| Compound | Symmetry | Functional | Remark | Result |
|---|---|---|---|---|
| Mg₂SeS(010) slab | Pnma | ML-r2SCAN meta-GGA | - | ionization potential 6.06 eV |
| Fm-3m MgO(100)/P4₂/mnm SnO₂(110) interface | - | ML-r2SCAN+rVV10 | this method failed a lab check | work of separation 0.96 J/m² |